Machine-learning estimates, not calculations

| Crystal | Space group | System | Theory | Result |
|---|---|---|---|---|
| 4H-SiC | P63mc | arsenic substituting for silicon next to a manganese atom at an interstitial site | ML-HSE06 | neutral-state association energy 0.59 eV |
| zinc-blende GaAs | - | nearest-neighbour pair of Mg substituting for Ga and Hf on the Ga sublattice | ML-HSE06 | binding energy, neutral complex from neutral partners 1.66 eV |
| wurtzite GaN | - | O occupying one N site with substitutional Hf on the Ga site as its nearest neighbour | ML-predicted HSE06 | fixed-charge binding energy for Hf_Ga(+1) + O_N(+1) → Hf_Ga–O_N(+2) -0.52 eV |
| alpha-quartz SiO2 | P3221 | F on O's site next to interstitial Na | surrogate HSE06 | binding energy at E_F = the conduction band's bottom 0.1 eV |
| monoclinic Ga2O3 | - | 1NN complex of one Li atom in an interstitial position with one Li atom in an interstitial position | ML-predicted HSE06 | Fermi-level-dependent binding energy at mid-gap -0.19 eV |
| zinc-blende InP | - | Ca on In's site next to a vacancy of In | surrogate HSE06 | complex binding energy with E_F at mid-gap 0.66 eV |
| wurtzite ZnO | - | nearest-neighbor pair of Se replacing an O atom and F at an O site | surrogate HSE06 | binding energy, neutral complex from neutral partners 0.08 eV |
| monoclinic HfO2 | - | single Cu interstitial in the first coordination shell of a single Ni interstitial | ML-estimated HSE06 | binding energy associated with Cu_i(-1) + Ni_i(0) → Cu_i–Ni_i(-1) 0.7 eV |
| beta-Si3N4 | P63/m | nearest-neighbor pair of a vacant N site and Na in place of one Si atom | estimated HSE06 | pair binding energy (Na_Si(-1) + v_N(+1) → Na_Si–v_N(0)) 3.86 eV |
| w-AlN | - | W on the Al sublattice and one Ni atom in place of a host Al atom on neighbouring sites | estimated HSE06 | binding energy (positive if they attract) (Ni_Al(-1) + W_Al(+1) → Ni_Al–W_Al(0)) 0.69 eV |
| quartz-type GeO2 | - | single Y atom replacing Ge and a single Be atom replacing Ge on neighbouring sites | ML-estimated HSE06 | binding energy (positive if they attract) (Be_Ge(-1) + Y_Ge(-1) → Be_Ge–Y_Ge(-2)) 0.38 eV |
| InGaZnO4 | P2/m | Be on In's site next to Fe on Zn's site, an ordered alloy | ML-predicted HSE06 | association energy for Be_In(-1) + Fe_Zn(0) → Be_In–Fe_Zn(-1) 0.11 eV |